Machine-learning estimates, not calculations

Formula & Case & Functional & Pair binding energy for neutral pair from neutral constituents (positive = bound) [eV] \\
\hline
wurtzite gallium nitride & S–Cu defect pair (S$_\text{N}$–Cu$_\text{i}$) & estimated HSE06 hybrid DFT & 0.91 \\